crystal; space group; method; result
Pd2CaGe; Pnma; ML-r2SCAN; elastic constant (C13) 76 GPa
ZrY2O2; R-3m; ML-r2SCAN; vibrational free energy (600 K) -98 meV/atom
Zn2AuPt; P4/mmm; ML-r2SCAN; mean interband ε2 from 800 to 2500 nm 24.4
Ba2Au3B4Bi; P-4m2; ML-r2SCAN; reflectance (450 nm) 45.9 %